Surrogate-model predictions

surrogate r²SCAN+rVV10 gives a film of ScF3 (110) [Pm-3m] on PbTiO3 (100) [Pm-3m] a work of separation of 1.16 J/m².

surrogate r²SCAN+rVV10 predicts that a film of YIr2 (110) [Fd-3m] on TiAl3 (101) [I4/mmm] has a work of separation of 4.27 J/m².

surrogate r²SCAN+rVV10 gives a film of TmTl (110) [Pm-3m] on Ti9Se2 (010) [Pbam] a work of separation of 2.05 J/m².

surrogate r²SCAN+rVV10 gives a film of TiIr3 (100) [Pm-3m] on Pd3S (001) [Cmcm] a work of separation of 4.13 J/m².

surrogate r²SCAN+rVV10 gives Ir (001) deposited on Si-terminated FeSi-type CoSi (111) (remark: this method has passed no lab check, and failed one on pairs that react) a work of separation of 5.02 J/m².

surrogate r²SCAN+rVV10 gives a film of LiZn (100) [Fd-3m] on Cu3Al (021) [Pmmn] a work of separation of 2.18 J/m².

surrogate r²SCAN+rVV10 gives Fd-3m Bi2Ir2O7(111) on R-3m Sb2Te2Se(0001) (remark: this method failed a lab check: work of separation) a work of separation of 0.76 J/m².

surrogate r²SCAN+rVV10 predicts that Cmcm TiSi2(010) on Pnma Pt2Ge3(201) has a work of separation of 2.83 J/m².

surrogate r²SCAN+rVV10 predicts that a film of Zr3Te (110) [I-4] on Ti (10-11) [P63/mmc] has a work of separation of 3.82 J/m².

surrogate r²SCAN+rVV10 predicts that P42/mnm RuO2(110) on Fm-3m LiF(100) (remark: this method failed a lab check: work of separation) has a work of separation of 0.66 J/m².

surrogate r²SCAN+rVV10 predicts that a film of MgSiAs2 (100) [I-42d] on InGa3N4 (010) [Cm] [wurtzite (11-20)] has a work of separation of 1.89 J/m².

surrogate r²SCAN+rVV10 gives Os (0001) deposited on matlockite-type LaOCl (001) (remark: this method failed a lab check: a work of adhesion's change between two substrates) a work of separation of 0.67 J/m².